ML-r²SCAN+rVV10 gives an I4/mcm CuAl2 (211)/P63/mcm Zr5Al3C (0001) junction a ΔΦ (CuAl2 relative to Zr5Al3C) of 0.6 eV.
ML-r²SCAN+rVV10 predicts that a Fm-3m Pt (100)/I-4 Ni3P (100) junction has a ΔΦ (Pt relative to Ni3P) of 1.0 eV.
ML-r²SCAN+rVV10 gives an Im-3m Li (110)/Pm-3m AuZn (110) junction a ΔΦ (Li relative to AuZn) of -1.6 eV.
ML-r²SCAN+rVV10 gives a Cmcm BaPd (111)/Pnma PdSi (011) junction a ΔΦ (BaPd relative to PdSi) of -2.2 eV.
ML-r²SCAN+rVV10 predicts that P6222 NbSi2(10-10) on Pm-3m CoGa(110), fit 2 has a ΔΦ (NbSi2 relative to CoGa) of -1.1 eV.
ML-r²SCAN+rVV10 predicts that a P41212 Ti5Si4 (001)/Im-3m Na (110) junction has a ΔΦ (Ti5Si4 relative to Na) of 1.1 eV.
ML-r²SCAN+rVV10 predicts that Fm-3m TiN(100) on P4/mbm Ta3B2(100) has a ΔΦ (TiN relative to Ta3B2) of -1.1 eV.
ML-r²SCAN+rVV10 gives a P4/mmm BaNb7O9 (001)/P21/m Pt6Si5 (001) junction a ΔΦ (BaNb7O9 relative to Pt6Si5) of -2.2 eV.
ML-r²SCAN+rVV10 predicts that a P63/mcm Zr5Si3 (10-10)/P63/mmc Pr (0001) junction has a ΔΦ (Zr5Si3 relative to Pr) of 0.4 eV.
ML-r²SCAN+rVV10 predicts that a Fm-3m InTe (111)/P-3m1 Ta2C (10-10) junction, fit 3 has a ΔΦ (InTe relative to Ta2C) of 0.2 eV.
ML-r²SCAN+rVV10 predicts that a Pnma MoGe2 (001)/P6/mmm YCo5 (0001) junction has a ΔΦ (MoGe2 relative to YCo5) of -0.2 eV.
ML-r²SCAN+rVV10 predicts that a Fm-3m ThN (100)/P63/mmc Ta2GaC (0001) junction has a ΔΦ (ThN relative to Ta2GaC) of -2.7 eV.